crystal; space group; theory; hole effective mass mp* [m₀]
monoclinic KLaGeSe₄; P2₁; ML-r2SCAN+rVV10; 0.82